Crystal  Space group  Functional  Result
CaCu2Al  P63/mmc  ML-r²SCAN  bare plasma frequency ω$_{pl}$ 6.05 eV
SrLaVO$_5$  P-1, triclinic  ML-r²SCAN  bulk modulus K 68 GPa